Predictions of a model fitted to DFT for known or invented materials (not first-principles results).

[ML-DFT-HSE06] triclinic NiSi₁₅(CP₂)₈P₁₆ (space group P1): estimated energy gap = 0.5 eV
[ML-DFT-r2SCAN] monoclinic TiNbO₄ (titanium niobium oxide) (space group P2₁/c): bulk elastic modulus = 227 GPa